Surrogate-model predictions

According to surrogate r2SCAN+rVV10, titanium disilicide (001) (Cmcm)/aluminum fluoride (01-12) (remark: this method failed a lab check: work of separation) has a work of separation of 0.42 J/m².
At the surrogate r2SCAN+rVV10 level, dimolybdenum nitride (001)/dicobalt boride (110) shows a work of separation of 3.93 J/m².
According to surrogate r2SCAN+rVV10, Zr3Te(100)/thorium monotelluride (110) has a work of separation of 2.02 J/m².
At the surrogate r2SCAN+rVV10 level, P6/mmm LaCu2(10-10) on Fddd TiGe2(010) shows a work of separation of 2.91 J/m².
According to surrogate r2SCAN+rVV10, Cr5B3(001)/ZrRh3(100) has a work of separation of 6.01 J/m².
According to surrogate r2SCAN+rVV10, P4132 Mo3Al2C(110) on P63/mmc Tc(10-11) has a work of separation of 4.73 J/m².
At the surrogate r2SCAN+rVV10 level, cesium lead chloride (100)/tetragonal zirconia(001) shows a work of separation of 0.42 J/m².
According to surrogate r2SCAN+rVV10, tungsten diboride (10-12)/dimolybdenum nitride (001) has a work of separation of 3.83 J/m².
According to surrogate r2SCAN+rVV10, aluminum diboride (10-12)/tantalum hemicarbide (01-11) has a work of separation of 3.3 J/m².
According to surrogate r2SCAN+rVV10, tantalum nitride (11-20) (P-62m)/Mg2PN3(100) (remark: this method failed a lab check: work of separation) has a work of separation of 0.94 J/m².
At the surrogate r2SCAN+rVV10 level, a film of copper(001) on potassium magnesium fluoride (110) (cubic perovskite structure) (remark: this method failed a lab check: a work of adhesion's change between two substrates) shows a work of separation of 0.53 J/m².
According to surrogate r2SCAN+rVV10, yttrium dodecaboride (111)/cobalt distannide (110) has a work of separation of 2.77 J/m².
According to surrogate r2SCAN+rVV10, P6/mmm YCu5(10-10) on P63/mmc AlTi4N3(0001) has a work of separation of 3.64 J/m².
According to surrogate r2SCAN+rVV10, titanium(10-11)/strontium titanate (110) (remark: this method failed a lab check: work of separation) has a work of separation of 2.86 J/m².
At the surrogate r2SCAN+rVV10 level, CuAu(110)/lead tetrafluoride (001) (remark: this method failed a lab check: work of separation) shows a work of separation of 1.69 J/m².
At the surrogate r2SCAN+rVV10 level, tin telluride (111)/lanthanum niobate (22-1) shows a work of separation of 0.51 J/m².
According to surrogate r2SCAN+rVV10, a film of lead(111) on nickel monosilicide (011) (MnP structure) (remark: this method has passed no lab check, and failed one on pairs that react) has a work of separation of 1.47 J/m².
According to surrogate r2SCAN+rVV10, LaPb3(100)/calcium hydride chloride (001) (remark: this method failed a lab check: work of separation) has a work of separation of 0.25 J/m².
According to surrogate r2SCAN+rVV10, dititanium oxide (0001)/tantalum(110) has a work of separation of 4.7 J/m².
At the surrogate r2SCAN+rVV10 level, YCo5(11-21)/trivanadium silicide (110) shows a work of separation of 4.46 J/m².
According to surrogate r2SCAN+rVV10, bcc tungsten(100)/terbium monotelluride (100) has a work of separation of 2.66 J/m².
At the surrogate r2SCAN+rVV10 level, Fm-3m Ag(111) on Fm-3m PrH2(111) shows a work of separation of 1.41 J/m².
At the surrogate r2SCAN+rVV10 level, scandium digermanide (010)/yttrium dodecaboride (100) shows a work of separation of 3.24 J/m².
According to surrogate r2SCAN+rVV10, FeNi3(100)/Nb3Si(100) has a work of separation of 4.53 J/m².